Surrogate-model predictions

ML-predicted HSE06 predicts that O substituting for C and Bi on the C sublattice side by side in diamond (C) (remark: shallow levels aren't counted) has a 0/-1 level relative to the VBM of 3.47 eV.

ML-predicted HSE06 gives a nearest-neighbor pair of a Si_Hf substitution and Fe in place of one Hf atom in monoclinic HfO2 a binding energy (positive if they attract) (Fe_Hf(-2) + Si_Hf(-2) → Fe_Hf–Si_Hf(-4)) of -0.45 eV.

surrogate HSE06 gives Ga in place of one Si atom beside a B_Si substitution in silicon (remark: shallow levels aren't counted) a -1/-2 transition level relative to the CBM (downward) of 0.7 eV.

estimated HSE06 predicts that a complex of substitutional K on the Sn sublattice and Ti at a Sn site in litharge-type SnO has a binding energy (positive if they attract) (K_Sn(-1) + Ti_Sn(0) → K_Sn–Ti_Sn(-1)) of 0.05 eV.

ML-HSE06 gives a complex of Si occupying one C site and a vacancy on the Si sublattice at nearest-neighbour separation in 4H-SiC (space group P63mc) a complex binding energy, Si_C(0) + v_Si(0) → Si_C–v_Si(0) of 2.62 eV.

ML-estimated HSE06 predicts that B on Ga's site next to Li on Ga's site in β-Ga2O3 (space group C2/m) (remark: shallow levels aren't counted) has a transition level above valence band (0/-1) of 1.43 eV.

estimated HSE06 gives Sb occupying one Hf site next to the N interstitial in Hf0.5Zr0.5O2 in hafnia's polar orthorhombic form, with Hf and Zr in alternate (001) planes (remark: shallow levels aren't counted) a ε(0/-2) − E_V of 4.07 eV.

surrogate HSE06 gives Cu in place of one Al atom paired with a Zn_Al substitution in α-Al2O3 (space group R-3c) (remark: shallow levels aren't counted) a ε(0/-1) above the valence band maximum of 1.17 eV.

ML-estimated HSE06 hybrid DFT gives a vanadium interstitial paired with substitutional Ge on the Zr site in baddeleyite (ZrO2) an E_b (positive means attraction) for Ge_Zr^{-2} + vanadium_i^{+1} -> (Ge_Zr-vanadium_i)^{-1} of 1.32 eV.

ML-predicted HSE06 predicts that the W_Ga-Li_i complex in hexagonal GaN (remark: shallow levels aren't counted) has a position of the +3/+2 level above the VBM of 1.35 eV.

ML-estimated HSE06 predicts that interstitial F as a nearest neighbour of Mg on the Zn sublattice in wurtzite ZnO (space group P63mc) (remark: shallow levels aren't counted) has a distance of the 0/-1 level below the conduction band of 1.92 eV.

ML-HSE06 gives a nearest-neighbor pair of Zr substituting for Sn and As in place of one O atom in rutile SnO2 (remark: shallow levels aren't counted) a position of the +5/+3 level above the VBM of 1.03 eV.

estimated HSE06 gives Be on Si's site next to P on Si's site in β-Si3N4 a neutral-state association energy of 5.06 eV.

ML-estimated HSE06 predicts that a Ta atom occupying an Al site beside As in place of one N atom in wurtzite AlN (remark: shallow levels aren't counted) has an energy of the +1/0 transition above the valence band top of 4.2 eV.

ML-predicted HSE06 predicts that interstitial Fe next to interstitial Li in hexagonal BN has a binding energy at E_F = the valence band's top of -1.65 eV.